Neural-network predictions for materials that may not exist (not simulated directly)

formula  functional  remark  effective workfunction Φ_eff [eV]
crystalline Ni3Ti/amorphous HfSiO4 stack  ML-r²SCAN  a learned potential made the glass; this method failed a lab check  4.36
crystalline RhAlN2/amorphous HfO2 stack  ML-r²SCAN  a learned potential made the glass; this method failed a lab check  4.11
MnTi/amorphous HfSiO4 stack  ML-r²SCAN  a learned potential made the glass; this method failed a lab check  3.92
largely disordered W3La/amorphous ZrO2 stack  ML-r²SCAN  a learned potential made the glass; this method failed a lab check  3.56
AlIr on amorphous HfO2  ML-r²SCAN  a learned potential made the glass; this method failed a lab check  3.96
PdTi/amorphous HfO2 stack, interfacial oxygen 2 nm⁻²  ML-r²SCAN  a learned potential made the glass; this method failed a lab check  3.85
Bi3Ir/amorphous Al2O3 stack, interfacial oxygen 7 nm⁻²  ML-r²SCAN  a learned potential made the glass; this method failed a lab check  5.03
crystalline Nb3OsN4/amorphous HfO2 stack  ML-r²SCAN  a learned potential made the glass; this method failed a lab check  4.15
crystalline Sb/amorphous Al2O3 stack  ML-r²SCAN  a learned potential made the glass; this method failed a lab check  4.52
GaTi/amorphous Al2O3 stack  ML-r²SCAN  a learned potential made the glass; this method failed a lab check  4.01
crystalline Ti3HfC4/amorphous Al2O3 stack  ML-r²SCAN  a learned potential made the glass; this method failed a lab check  4.71
crystalline Mo3RhN4/amorphous HfO2 stack  ML-r²SCAN  a learned potential made the glass; this method failed a lab check  4.16
Zr3Ba/amorphous ZrO2 stack  ML-r²SCAN  a learned potential made the glass; this method failed a lab check  3.55
Mo3La/amorphous Al2O3 stack  ML-r²SCAN  a learned potential made the glass; this method failed a lab check  3.44
largely disordered PbTa/amorphous ZrO2 stack  ML-r²SCAN  a learned potential made the glass; this method failed a lab check  3.93
crystalline W3Hf/amorphous Al2O3 stack  ML-r²SCAN  a learned potential made the glass; this method failed a lab check  4.03
CaV/amorphous HfSiO4 stack  ML-r²SCAN  a learned potential made the glass; this method failed a lab check  3.67
Ni3Mg/amorphous SiO2 stack  ML-r²SCAN  a learned potential made the glass; this method failed a lab check  3.65
crystalline Ir3ZrN4/amorphous ZrO2 stack  ML-r²SCAN  a learned potential made the glass; this method failed a lab check  4.27
SbOs/amorphous Al2O3 stack  ML-r²SCAN  a learned potential made the glass; this method failed a lab check  4.57
Mg/amorphous SiO2 stack  ML-r²SCAN  a learned potential made the glass; this method failed a lab check  3.37
Co3Ba/amorphous SiO2 stack  ML-r²SCAN  a learned potential made the glass; this method failed a lab check  2.89
LuTi/amorphous Al2O3 stack, interfacial oxygen 7 nm⁻²  ML-r²SCAN  a learned potential made the glass; this method failed a lab check  3.13
TiCo/amorphous ZrO2 stack  ML-r²SCAN  a learned potential made the glass; this method failed a lab check  3.85
Sc3Ti on amorphous ZrO2  ML-r²SCAN  a learned potential made the glass; this method failed a lab check  3.60
crystalline AlTc/amorphous Al2O3 stack  ML-r²SCAN  a learned potential made the glass; this method failed a lab check  4.31
Sn3Re/amorphous Al2O3 stack  ML-r²SCAN  a learned potential made the glass; this method failed a lab check  4.29
largely disordered Be3Pt on amorphous HfO2 with 4.5 O/nm² between them  ML-r²SCAN  a learned potential made the glass; this method failed a lab check  3.84
crystalline Mn/amorphous ZrO2 stack  ML-r²SCAN  a learned potential made the glass; this method failed a lab check  4.11
Ca/amorphous Al2O3 stack, interfacial oxygen 2 nm⁻²  ML-r²SCAN  a learned potential made the glass; this method failed a lab check  3.21
Fe3Mg on amorphous Al2O3  ML-r²SCAN  a learned potential made the glass; this method failed a lab check  3.53
Al3Sn/amorphous ZrO2 stack  ML-r²SCAN  a learned potential made the glass; this method failed a lab check  3.67